Surrogate-model predictions

* Fm-3m Au (111) covered by Pmn2_1 TaIrTe4 (001): estimated r2SCAN+rVV10 work of interfacial separation 0.81 J m⁻²
* Fm-3m Ir (111) covered by P-3m1 Sb2Te (0001): estimated r2SCAN+rVV10 work of interfacial separation 2.09 J m⁻²
* Fm-3m Ir2P (110) covered by Cmcm NbB (001): estimated r2SCAN+rVV10 work of interfacial separation 4.32 J m⁻²
* Immm V3B4 (110) covered by P6_3/mmc C (0001): estimated r2SCAN+rVV10 work of interfacial separation 0.42 J m⁻²
* P4_2/mnm IrO2 (110) covered by Fm-3m CoSi2 (110): estimated r2SCAN+rVV10 work of interfacial separation 3.11 J m⁻²
* P6/mmm TaB2(10-12) on Fm-3m K2PtCl6(100): estimated r2SCAN+rVV10 (remark: this method failed a lab check: work of separation) work of interfacial separation 0.98 J m⁻²
* I4/mmm Sr4As2O (001) covered by P2/c MgWO4 (010): estimated r2SCAN+rVV10 work of interfacial separation 1.04 J m⁻²
* P-6c2 BaTiSi3O9 (0001) covered by P6_3/mmc InSe (0001): estimated r2SCAN+rVV10 work of interfacial separation 0.28 J m⁻²
* Pm-3m TiIr3(110) on F-43m GaAs(100): estimated r2SCAN+rVV10 (remark: this method failed a lab check: work of separation) work of interfacial separation 3.21 J m⁻²
* Ti-terminated Ti3SiC2 (0001)/Fe (110) interface: estimated r2SCAN+rVV10 (remark: this method has passed no lab check, and failed one on pairs that react) work of separation (WoS) 4.69 J m⁻²
* Pnma CaTiO3 (100) covered by P-43m Cu3VS4 (110): estimated r2SCAN+rVV10 work of interfacial separation 0.89 J m⁻²
* Pm-3m TiRu (111) covered by Fd-3m LaNi2 (100): estimated r2SCAN+rVV10 work of interfacial separation 3.68 J m⁻²
* P4/mmm FePd(001) on P63/mmc MnAs(10-10): estimated r2SCAN+rVV10 work of interfacial separation 2.99 J m⁻²
* Pbcm CaNb2O4 (010) covered by Fm-3m Al (111): estimated r2SCAN+rVV10 (remark: this method failed a lab check: work of separation) work of interfacial separation 1.01 J m⁻²
* P6_3/mmc GaS (0001) covered by Pmmn Cu3Sn (100): estimated r2SCAN+rVV10 (remark: this method failed a lab check: work of separation) work of interfacial separation 0.28 J m⁻²
* Fm-3m Ir2P(110) on P-3m1 NiTe2(0001): estimated r2SCAN+rVV10 work of interfacial separation 1.7 J m⁻²
* P-3m1 MgI2 (01-11) covered by C2/m Ni3Sn4 (100): estimated r2SCAN+rVV10 (remark: this method failed a lab check: work of separation) work of interfacial separation 0.82 J m⁻²
* 4H SiC (0001)A covered by P6_3mc ZnO (0001)A: estimated r2SCAN+rVV10 work of interfacial separation 5.24 J m⁻²
* P-3m1 Ac2O3 (0001) covered by P-3m1 HfS2 (0001): estimated r2SCAN+rVV10 work of interfacial separation 1.02 J m⁻²
* Ni(001) on YPO4(100) (zircon structure): estimated r2SCAN+rVV10 (remark: this method failed a lab check: a work of adhesion's change between two substrates) work of separation (WoS) 1 J m⁻²
* Pm-3m YbPd (110) covered by Fm-3m Co2MnSi (110): estimated r2SCAN+rVV10 work of interfacial separation 2.69 J m⁻²
* F-43m ZnTe(111)A on Pnma GeS(100): estimated r2SCAN+rVV10 work of interfacial separation 0.32 J m⁻²
* N-terminated Ti3AlN (111)/Bi (0001) interface: estimated r2SCAN+rVV10 (remark: this method has passed no lab check, and failed one on pairs that react) work of separation (WoS) 0.7 J m⁻²
* Pm-3m HoTl (100) covered by R-3m Y2C (10-14): estimated r2SCAN+rVV10 work of interfacial separation 2.23 J m⁻²